Approximate values from a learned model for known or invented materials (not calculations).

monoclinic Be4Ir3K2NpO16 (C2) was studied in ML-r²SCAN+U, where its electron effective mass m* equals 4.3 m0. SIn5Ga4 (C2/m) was studied in ML-r²SCAN, where its ħω_p equals 5.25 eV. Within ML-r²SCAN+rVV10, GaCrSe3 (Cmc21) is found to have a bulk modulus of 39.5 GPa. In0.6875Ga0.3125As/In0.3125Al0.6875As0.875Sb0.125, (001) orientation, at the in-plane lattice constant of In0.5625Ga0.4375As was studied in ML-HSE06 + SOC (remark: this method failed a lab check), where its VBO (In0.6875Ga0.3125As relative to In0.3125Al0.6875As0.875Sb0.125) equals 0.18 eV. Within ML-r²SCAN, Ba4Al3Zn (Pmm2) is found to have a ħω_p of 2.10 eV. Within ML-r²SCAN, monoclinic CrHgO4 (C2/c) is found to have an optical dielectric constant calculated with r2SCAN of 4.71. tetragonal CNiSr (I4/mmm) was studied in ML-r²SCAN, where its E_f equals -0.03 eV/atom. YScO3/BiInO3, (001) orientation, at the in-plane lattice constant of NdScO3 was studied in an ML model of a dielectric-dependent hybrid + SOC (remark: this method failed a lab check), where its CBO (BiInO3 relative to YScO3) equals -2.13 eV.